Machine-learning estimates

| Formula | Functional | Remark | Ideal work of separation [J/m2] |
|---|---|---|---|
| Y (0001)/Ga-terminated Ti2GaC (0001) | ML-r²SCAN+rVV10 | this method failed a lab check | 3.06 |
| Ba (110)/YF3 (010) | ML-r²SCAN+rVV10 | this method failed a lab check | 0.48 |
| Co (0001)/Li2SiO3 (100) | ML-r²SCAN+rVV10 | this method failed a lab check | 0.56 |
| W (110)/Si-terminated W5Si3 (110) | ML-r²SCAN+rVV10 | this method failed a lab check | 4.49 |
| TiN (001)/Li-terminated LiAlO2 (101) | ML-r²SCAN+rVV10 | this method failed a lab check | 1.07 |
| Ni (111)/Ti-terminated Ti2AlN (0001) | ML-r²SCAN+rVV10 | this method failed a lab check | 5.62 |
| Ca (001)/HfC (001) | ML-r²SCAN+rVV10 | this method failed a lab check | 1.38 |
| CuAu (101)/Ti-terminated Ti2AlC (0001) | ML-r²SCAN+rVV10 | this method failed a lab check | 4.24 |
| Ir (111)/Al-terminated AlB2 (10−14) | ML-r²SCAN+rVV10 | this method failed a lab check | 3.99 |
| CuAu (101)/BaSO4 (100) | ML-r²SCAN+rVV10 | this method failed a lab check | 0.47 |
| Os (0001)/TiAl-terminated Ti3AlC (001) | ML-r²SCAN+rVV10 | this method failed a lab check | 4.49 |
| Au (001)/quartz-structured GeO2 (0001) | ML-r²SCAN+rVV10 | this method failed a lab check | 0.42 |
| Sr(001) on WSi2(110) (molybdenum disilicide structure) | ML-r²SCAN+rVV10 | this method failed a lab check | 1.72 |
| Rh (111)/V2C (111) | ML-r²SCAN+rVV10 | this method failed a lab check | 4.56 |
| Fe(110) on LaOBr(001) (matlockite structure) | ML-r²SCAN+rVV10 | this method failed a lab check | 0.55 |
| CuAu (101)/W-terminated WC (0001) | ML-r²SCAN+rVV10 | this method failed a lab check | 3.90 |
| AgMg (110)/Ta-terminated Ta2N (0001) | ML-r²SCAN+rVV10 | this method failed a lab check | 3.26 |
| CuPd(110) on Si3N4(0001) (β-silicon nitride structure) | ML-r²SCAN+rVV10 | this method failed a lab check | 2.05 |
| Zn (0001)/Si2N2O (010) | ML-r²SCAN+rVV10 | this method failed a lab check | 1.14 |
| Ce (111)/baddeleyite-structured HfO2 (−111) | ML-r²SCAN+rVV10 | this method failed a lab check | 1.80 |
| Co (0001)/ThO2 (110) | ML-r²SCAN+rVV10 | this method failed a lab check | 1.20 |
| Zn (0001)/SnO2-terminated BaSnO3 (001) | ML-r²SCAN+rVV10 | this method failed a lab check | 1.07 |
| CuAu (101)/SnO2 (100) | ML-r²SCAN+rVV10 | this method failed a lab check | 1.05 |
| Cu3Au(111) on Y-ended YB2(0001) (aluminium diboride structure) | ML-r²SCAN+rVV10 | this method failed a lab check | 3.16 |
| Tl(0001) on TiSi2(010) (C49 structure) | ML-r²SCAN+rVV10 | this method failed a lab check | 1.18 |
| CoAl (110)/HfGeO4 (112) | ML-r²SCAN+rVV10 | this method failed a lab check | 2.00 |
| Cr (110)/Sn-terminated Ti2SnC (0001) | ML-r²SCAN+rVV10 | this method failed a lab check | 3.18 |
| Tl (0001)/LaPO4 (010) | ML-r²SCAN+rVV10 | this method failed a lab check | 0.36 |
| Rh (111)/MoC (10−11) | ML-r²SCAN+rVV10 | this method failed a lab check | 4.62 |
| La (001)/CeO2 (111) | ML-r²SCAN+rVV10 | this method failed a lab check | 2.35 |
| Cd (0001)/polar orthorhombic hafnia-structured ZrO2 (110) | ML-r²SCAN+rVV10 | this method failed a lab check | 0.80 |
| CuAu (101)/TiSi-terminated Ti5Si3 (10−11) | ML-r²SCAN+rVV10 | this method failed a lab check | 2.99 |